Estimated by a model fitted to DFT

| formula | space group | case | functional | remark | result |
|---|---|---|---|---|---|
| rutile GeO2 | - | interstitial O next to S substituting for O | estimated HSE06 | shallow levels aren't counted | 0/-2 charge-state transition energy above the VBM 3.07 eV |
| HfO2 | Pca21 | interstitial Cu with Ta at a site normally held by Hf as its nearest neighbour | surrogate HSE06 | - | stabilization energy of the pair in Ta_Hf(-2) + Cu_i(-1) → Ta_Hf–Cu_i(-3) 0.93 eV |
| C | Fd-3m | complex of sulfur substituting for carbon and a copper interstitial | ML-predicted HSE06 | - | binding energy associated with S_C(0) + Cu_i(0) → S_C–Cu_i(0) 2.43 eV |
| Ga2O3 | - | Ni interstitial [0], β-phase | estimated r2SCAN | - | migration barrier 0.37 eV |
| SiC | F-43m | Nb_Si–V_Si pair, q = +2, 3C | estimated HSE06 | - | long-range migration barrier 6.2 eV |
| monoclinic ZrO2 | - | Be substituting for Zr paired with W on the Zr site | estimated HSE06 | - | fixed-charge binding energy for Be_Zr(-2) + W_Zr(-1) → Be_Zr–W_Zr(-3) -0.14 eV |
| tetragonal SrTiO3 | - | nearest-neighbour pair of the Zn-on-Sr substitution and Ca on the Ti sublattice | ML-estimated HSE06 | shallow levels aren't counted | ε(+1/0) above the valence band maximum 0.42 eV |
| β-Si3N4 | - | Zr-on-Si substitution with a single Al atom replacing Si as its nearest neighbour | ML-HSE06 | - | E_B (neutral) 0.07 eV |
| BN | F-43m | one La atom in place of a host B atom paired with interstitial Cu at nearest-neighbour distance | surrogate HSE06 | shallow levels aren't counted | E(+1/0) − E_VBM 4.69 eV |
| Au | - | interstitial F atoms, fcc | ML-r2SCAN | - | migration barrier 0.3 eV |
| orthorhombic Si2N2O | - | interstitial Co paired with Ta on the Si sublattice at nearest-neighbour distance | ML-HSE06 | shallow levels aren't counted | transition level for +3/+2 relative to the VBM 0.4 eV |
| zinc-blende ZnS | - | nearest-neighbor pair of an extra, interstitial F atom and a missing S atom | estimated HSE06 | shallow levels aren't counted | E(+1/-1) − E_VBM 2.06 eV |
| zinc-blende AlAs | - | substitutional molybdenum on the aluminum sublattice next to a missing arsenic atom | estimated HSE06 | shallow levels aren't counted | transition level above valence band (+2/+1) 0.5 eV |
| diamond cubic Si | - | Na_i-Si_i complex | ML-HSE06 | - | reaction energy gain for Na_i(+1) + Si_i(0) → Na_i–Si_i(+1) 0.56 eV |
| SiGe, ordered as zinc blende (the real alloy is random) | - | N on Si's site next to Pt on Si's site | ML-HSE06 | - | binding energy of the 0 complex 0.55 eV |
| HfZrO4 | Pc | Be at a site normally held by Zr adjacent to the C_O substitutional defect, an ordered alloy | estimated HSE06 | - | energy lowering upon pairing, Be_Zr(-2) + C_O(+2) → Be_Zr–C_O(0) 2.7 eV |
| LiTaO3 | R3c | interstitial Al diffusion, rhombohedral, charge +1 | ML-estimated r2SCAN | - | migration barrier 1.45 eV |
| ZnSe | - | Fe(i) carrying total charge 0, zinc-blende | ML-HSE06 | - | energy barrier for diffusion (excluding formation) 0.52 eV |
| Al2O3 | C2/m | Se migration by the vacancy mechanism, θ-phase, on O's site, paired with a vacancy of O, charge 0 | ML-HSE06 | - | migration barrier 4.43 eV |
| bixbyite In2O3 | Ia-3 | vacancy of In next to interstitial vanadium (V, which isn't a vacancy) | estimated HSE06 | - | binding energy (positive if they attract) (Fermi level at mid-gap) 3.21 eV |
| cubic BAs | - | interstitial Li next to interstitial Li | ML-estimated HSE06 | shallow levels aren't counted | energy of the +2/0 transition above the valence band top 1.6 eV |
| 2H-AlN | - | single Sc atom replacing Al and a single Re atom replacing Al side by side | ML-predicted HSE06 | shallow levels aren't counted | +1/0 level relative to the VBM 3.22 eV |
| In0.5Ga0.5As, with In and Ga in alternate (001) planes (the real alloy is mostly random) | - | W_Ga-Zn_In complex | ML-estimated HSE06 | - | association energy for W_Ga(+2) + Zn_In(-1) → W_Ga–Zn_In(+1) 0.48 eV |
| Ge-I | - | complex of silver in place of one germanium atom and a Be_Ge substitution | ML-predicted HSE06 | - | binding energy (positive if they attract) (Ag_Ge(0) + Be_Ge(-2) → Ag_Ge–Be_Ge(-2)) 0.36 eV |
| α-quartz SiO2 | - | germanium atom occupying a silicon site next to substitutional lutetium on the silicon sublattice | estimated HSE06 | shallow levels aren't counted | E_C − ε(+1/0) 7 eV |
| rhombohedral YOF | - | W_Y–V_Y pair [0] | ML-HSE06 | - | migration energy 3.55 eV |
| wurtzite ZnO | - | Nb_Zn-S_O complex | surrogate HSE06 | - | pair binding energy (Nb_Zn(+2) + S_O(0) → Nb_Zn–S_O(+2)) -0.03 eV |
| wurtzite GaN | - | lithium atom at an interstitial site beside a fluorine atom occupying a nitrogen site | ML-predicted HSE06 | - | binding energy associated with F_N(0) + Li_i(+1) → F_N–Li_i(+1) 0.44 eV |
| TiO2 | - | 0 state of mobile interstitial Ge, anatase | ML-predicted r2SCAN | - | migration barrier 1 eV |
| LaAlO3 | R-3c | vanadium migration by the interstitial mechanism, rhombohedral, charge +3 | ML-HSE06 | - | migration barrier 2.15 eV |
| bixbyite Y2O3 | - | Na substituting for Y next to one Ge atom in place of a host Y atom | estimated HSE06 | shallow levels aren't counted | transition level above valence band (-1/-3) 4.16 eV |
| YF3 | Pnma | 0 state of interstitially diffusing Pt, orthorhombic | ML-predicted r2SCAN | - | hopping barrier for long-range diffusion 1.17 eV |